Compound, Space group, Case, Method, Remark, Result
Sr₄Ac₈In₉Sn₃, "P6̄, #174", -, ML-r²SCAN, -, first (lowest) plasmon energy 11.1 eV
Cu₂CdSiO₄, "P321, #150", -, ML-r²SCAN, -, maximum thin-film energy harvesting figure of merit 3.99 GPa
Ba₃YScS₆, "R3̄c, #167", -, ML-r2SCAN+rVV10, -, volume 26.2 Å³/atom
YTiGe₂, "Cmcm, #63", -, ML-r²SCAN, -, K/G 1.65
Zr₄ScNbSi₆, "P6₃/mmc, #194", -, ML-r²SCAN, -, vibrational Helmholtz free energy at 50 K 45.1 meV/atom
ordered Hf₀.₅Zr₀.₅MnN, "P1̄, #2", -, ML-r²SCAN, -, ε″(633 nm) 17.3
CaSiTeO6, P-31c, -, ML-r2SCAN+SOC, -, spin-splitting strength α in the conduction band 0.0000 eV Å
Ca₂MgBe₃Al₂Sb₂Se₆, "I4̄, #82", "W incorporated on the Sb sublattice (W(Sb)), in the growth environment that most promotes this defect", ML-r2SCAN+rVV10 with HSE06 band edges, further charges may be stable, energy of formation for net charge -1 with the electron chemical potential at the VBM 3.98 eV
Zr3Nb3CoSe2, P-62m, -, ML-r²SCAN, -, C12 108 GPa
Na₂Mn₂CrAt₇Br₃, "C2/m, #12", -, ML-r2SCAN+U+rVV10, -, m_h* (DOS) 2.35 mₑ
RbInSe2, P3221, -, ML-r²SCAN, -, electronic dipole polarizability 18.3 Å³ per formula unit
Fr₃Co₂Ni₂F₁₃, "Cm, #8", -, ML-r2SCAN+U, -, vibrational Helmholtz free energy at 100 K 39.2 meV/atom
Mg₄ZnCu₈Ag, "P3̄m1, #164", -, ML-r²SCAN, -, predicted band gap with SOC 0.00 eV
Cu2SiS3, Cmc21, -, ML-r2SCAN+SOC, -, E_g (r2SCAN+SOC) 1.57 eV
Ag₃GaTiO₅, "Cmc2₁, #36", -, ML-r2SCAN+rVV10, -, cohesive energy of the solid 4.70 eV atom⁻¹
BaCaMnSe₃, "Cmcm, #63", -, ML-r2SCAN+SOC, -, valence-band spin splitting Δ_v 0.00 meV
K₃GaS₃, "P2₁/m, #11", -, ML-r2SCAN+rVV10, -, C44 8.8 GPa
AcNi₃Bi₂, "P6/mmm, #191", -, ML-r²SCAN, -, absorption cross section per unit volume of a small sphere in water from 700 to 1350 nm 6.93 μm²/μm³
Na₂As₂(C₂O₄)F₆, "P2₁/c, #14", -, ML-r²SCAN, -, centroid of the phonon DOS 411 cm^-1
LiMo₂GaO₈, "C2/c, #15", -, ML-r²SCAN, -, integrated intensity of the strongest infrared absorption band 1991 km/mol
Mg₃CrIn₃Ag₃Pd₂, "Pm, #6", -, ML-r²SCAN, -, R at λ = 633 nm 64.5 %
Cu₂ZnSiTe₃S, "Cm, #8", Cr incorporated on the Si sublattice (Cr(Si)), "ML-r2SCAN, against HSE06's band edges", -, depth of the defect's deepest level from the nearer band edge 0.403 eV
K₂MoO₃Se, "C2/m, #12", -, ML-r²SCAN, -, vibrational Helmholtz free energy at 100 K 42.5 meV/atom
ordered Ba₀.₇₅Ca₀.₂₅Zn, "P4/mmm, #123", -, ML-r²SCAN, -, minimum plasma frequency 3.52 eV
Li₄Zn₃Sn₃Sb₂O₁₆, "Cm, #8", -, ML-r2SCAN+U, -, net magnetic moment μ 0.000 μB/atom
Nb₁₄In₉Cu₃₂Ni₇, "Pm, #6", -, ML-r²SCAN, -, imaginary part of the interband dielectric function at 5 eV 9.4
AuRh₅Ga₆, "Immm, #71", -, ML-r²SCAN, -, mean imaginary dielectric constant ε₂ due to interband transitions at wavelengths of 800 to 2500 nm 30.3
BaSnTeO₆, "P3̄1c, #163", -, ML-r²SCAN, -, predicted band gap with SOC 3.54 eV
Li₄Fe₃Cr₃Sb₂O₁₆, "Cm, #8", -, ML-r2SCAN+U, -, net magnetic moment μ 0.035 μB/atom
IrPt3Si2, C2/m, -, ML-r²SCAN, -, R at λ = 650 nm 53.5 %
Ba₂CaZnGa₂F₁₄, "P1̄, #2", -, ML-r2SCAN and HSE06, -, optical anisotropy Δn 0.014
YTh₅InSn₂Ir, "Cmcm, #63", -, ML-r²SCAN, -, Fermi-surface rms average of v_F 2.57 ×10⁵ m/s